In addition, the ML-estimated electrical resistivity of Ba0.86Li0.14Os2As2 (Fmmm) is 0.29 microhm-centimetres.
Key facts about Ba0.96Cd0.04Ga2GeSe6
• ML-estimated band gap: 2.29 eV
It is known that EuI3 has an ML-estimated Young modulus of 15 GPa.
Pb0.04Sn0.96O2 shows an ML-estimated ionization energy of around 8.64 eV.
CsCuSnS3 (Cmcm) is associated with an ML-estimated band gap of 1.1 eV.
Input parameters for Fe0.39Ni3.61: ML-estimated elastic constant c12 = 119 GPa
Q: What is the ML-estimated band gap of Ba3Sc2SbN3?
A: 0.98 eV.
Here, Bi2S2.51Te0.49 has an ML-estimated band gap of 0.26 eV.
The ML-estimated coefficient of thermal conductivity of Ni3Sn2Te6 at room temperature is 5.7 W/(m K).
Students should remember that SrFe2SiH4O8 [I41/a] has an ML-estimated in-plane lattice constant of 8.30 Å.
ML-estimated bulk modulus B [H4NO6Au4F] = 37.5 gigapascals
Lab notebook, p. 12: Cc AgSF5, ML-estimated heat of formation = -1.2 eV/atom
At room temperature, Ag0.98Li0.02InCr4Te8 has an ML-estimated band gap of 0.22 eV.
Regarding Sb(BS2)3, its ML-estimated thermal expansion coefficient is 30.3 10⁻⁶/K.
> what's the room-temperature ML-estimated formation enthalpy of Ni2MnSi?
-0.45 eV/atom
Hint: Ba4Sr2Ga2O9 has an ML-estimated thermal conductivity λ of 1.98 W/(m K).